At the ML-r2SCAN level, the a-SiO2/BiW interface (remark: a learned potential made the glass) shows a work per unit area to separate the interface without relaxation of 0.06 J m⁻².
According to ML-r2SCAN, the a-Al2O3/Rh3Hf interface (remark: a learned potential made the glass) has a work per unit area to separate the interface without relaxation of 1.96 J m⁻².
At the ML-r2SCAN level, the a-HfO2/Nb3Co interface (remark: a learned potential made the glass) shows a work per unit area to separate the interface without relaxation of 3.02 J m⁻².
According to ML-r2SCAN, the a-Al2O3/Nb3Mo interface (remark: a learned potential made the glass) has a work per unit area to separate the interface without relaxation of 2.71 J m⁻².
According to ML-r2SCAN, the a-HfO2/La3Nb interface (remark: a learned potential made the glass) has a work per unit area to separate the interface without relaxation of 3.09 J m⁻².
At the ML-r2SCAN level, the a-SiO2/Ni3Ir interface (remark: a learned potential made the glass) shows a work per unit area to separate the interface without relaxation of 0.81 J m⁻².
According to ML-r2SCAN, the a-HfO2/V3Pt interface (remark: a learned potential made the glass) has a work per unit area to separate the interface without relaxation of 3.18 J m⁻².
According to ML-r2SCAN, crystalline TaWN2 on amorphous Al2O3 (remark: a learned potential made the glass) has a work per unit area to separate the interface without relaxation of 1.18 J m⁻².